Estimates, from a fitted model

# ML-estimated incompressibility [GPa]; ML-estimated formation enthalpy [eV/at.]; ML-estimated Vickers hardness H_V [HV]; ML-estimated atomic volume [Å³ per atom]
hafnium palladium carbide (Hf3Pd4C2): 196 -0.80 762 14.4
Ta0.51BW0.49: 339 -0.65 2800 10.6
NaSr2FeO6: 87 -2.12 505 13.0
ScN6: 31.4 0.05 220 14.0
Tb2RuW8 intermetallic: 223 0.00 900 17.7
zinc europium manganese oxide (Zn0.5Eu0.5MnO3): 181 -2.32 1100 10.7
Mn2.5Co0.5TeO6: 138 -1.74 687 11.7
barium calcium titanium oxide (Ba0.68Ca0.32TiO3): 132 -3.45 720 12.3
nickel antimonide (Ni2Sb): 149 -0.23 430 14.1
Fm-3m Li0.3H1.62N: 17.0 -0.26 90 7.9
Hf0.2Zr0.8Mn2 intermetallic: 145 -0.24 1000 15.1
bismuth arsenide (Bi0.45As0.55): 44.7 -0.03 64 27
erbium iridium boride (ErIr2B2): 205 -0.71 1000 14.2
tantalum niobium silicide (TaNbSi): 211 -0.62 1400 16.0
nickel magnesium oxide (Ni0.728Mg0.182O2): 136 -1.01 1000 10.2
Pb2BiIO4: 58 -1.17 180 19.3
Nb2As4O15: 46.1 -1.86 610 14.0
BaTa6S8: 98 -1.24 560 19.8
terbium nitride (Tb2N3): 146 -1.38 1200 14.1
Cs2LiV2PO8: 32.9 -2.57 450 16.8
Ni3Ti2Na2Ge4O16: 111 -2.12 766 11.5
As2Pd3Se8: 20.4 -0.24 140 24
TaAgI2O8: 47.4 -1.07 340 14.6
VMg: 74 0.12 150 17.5